Estimates for ideal, clean interfaces

We ran estimated r2SCAN+rVV10 on P63/mmc Tm(0001) on P42/mnm CrO2(100) and found that its work of separation is 5.15 J/m².
When Cmcm ZrSi(010) on Pm-3m PrCd(110) is calculated with estimated r2SCAN+rVV10, the work of separation is 2.15 J/m².